Machine-learning estimates, not calculations

compound	symmetry	case	functional	remark	result
hafnon, HfSiO4	-	complex of In in place of one Si atom and an extra, interstitial F atom	surrogate HSE06	-	charge-neutral pair binding energy 1.34 eV
BAs	-	Zr_int with charge +1, zinc-blende	ML-r2SCAN	-	migration barrier 2.99 eV
zircon-type ZrSiO4	-	C on O's site next to N on O's site	ML-predicted HSE06	shallow levels aren't counted	ε(0/-1) referenced to the valence band edge 3.97 eV
diamond cubic Si	Fd-3m	nearest-neighbour configuration of the Cu_i defect and a single Ni interstitial	ML-HSE06	-	complex binding energy with E_F at the valence band's top 0.12 eV